Properties predicted by machine learning for real and hypothetical materials (not calculations):

ML-r2SCAN+rVV10 run on Rb4I2BrCl (Fddd) finished: hole mass = 4 m_e
ML-r2SCAN+rVV10 run on S22H18Cl2N2Pd (P-1) finished: hole mass = 9 m_e
ML-r2SCAN+rVV10 run on Ba2TeS (P21) finished: hole mass = 1.0 m_e
ML-r²SCAN run on thallium palladium oxide TlPd₂O₃ (R3̄m) finished: hole mass = 1.3 m_e
ML-r2SCAN+rVV10 run on aluminum tungsten oxide Al₂WO₆ (Pnma) finished: hole mass = 3 m_e
ML-r²SCAN run on barium manganese iridium oxide BaMnIrO₆ (P3̄1c) finished: hole mass = 4 m_e
ML-r2SCAN+rVV10 run on SiOSe (C2) finished: hole mass = 1.4 m_e
ML-r2SCAN+rVV10 run on CrSbSe (C2/c) finished: hole mass = 0.5 m_e
ML-r2SCAN+rVV10 run on B4O3N2 (Fmm2) finished: hole mass = 1.3 m_e
ML-r²SCAN run on potassium calcium oxide K₂Ca₂O₃ (P2₁/c) finished: hole mass = 10 m_e
ML-r²SCAN run on ordered Cs₀.₅K₁.₅MgSn (P2₁) finished: hole mass = 1.8 m_e
ML-r²SCAN run on gadolinium gallium sulfide Gd₃GaS₆ (Cmc2₁) finished: hole mass = 1.0 m_e
ML-r²SCAN run on In6PbSe9S3 (R3) finished: hole mass = 2.3 m_e
ML-r2SCAN+U run on chromium hafnium fluoride CrHfF₆ (Fm3̄m) finished: hole mass = 5 m_e
ML-r2SCAN+rVV10 run on Sr2CaZr3O9 (P4/mmm) finished: hole mass = 2.1 m_e
ML-r2SCAN+rVV10 run on C₉H₁₆CuN₂O₇ (P1̄) finished: hole mass = 20 m_e
ML-r2SCAN+U+rVV10 run on Rh11VO18 (P3) finished: hole mass = 7 m_e
ML-r²SCAN run on Li4PdCrO6 (C2) finished: hole mass = 6 m_e
ML-r2SCAN+U run on lithium copper vanadium oxide Li₂CuVO₄ (I4̄2m) finished: hole mass = 6 m_e
ML-r2SCAN+rVV10 run on SrAg₂SnTeS₃ (P1) finished: hole mass = 0.4 m_e
ML-r2SCAN+rVV10 run on LaHIF (P1) finished: hole mass = 2.0 m_e
ML-r²SCAN run on KMg₄SbP₂ (R3̄m) finished: hole mass = 0.7 m_e
ML-HSE06 with spin-orbit coupling where it matters, averaged at 300 K, over all directions run on CaHf₂Mn₂Al₂Se₁₀ (P4) finished: mean hole mass in HSE06 = 1.9 mₑ
ML-r2SCAN+rVV10 run on MgBe2SeS2 (P41) finished: hole mass = 1.1 m_e
ML-r2SCAN+rVV10 run on C₆H₂BaO₄S (Pbcm) finished: hole mass = 3 m_e
ML-r2SCAN+rVV10 run on RhS₂O₆F₂ (P1̄) finished: hole mass = 8 m_e
ML-r2SCAN+rVV10 run on Rb₄HI₂Cl (P2₁/m) finished: hole mass = 10 m_e
ML-r²SCAN run on BaThV2O8 (I-4m2) finished: hole mass = 4 m_e
ML-r2SCAN+rVV10 run on C₈H₄F₄N₂O₄ (C2/c) finished: hole mass = 8 m_e
ML-r²SCAN run on bismuth tantalum oxide BiTaO₄ (I4₁/a) finished: hole mass = 1.4 m_e
ML-r²SCAN run on cesium europium chromium oxide CsEuCr₂O₈ (P3̄m1) finished: hole mass = 10 m_e
ML-r2SCAN+rVV10 run on cesium calcium tin bromide Cs₂CaSnBr₆ (Fm3̄m) finished: hole mass = 1.0 m_e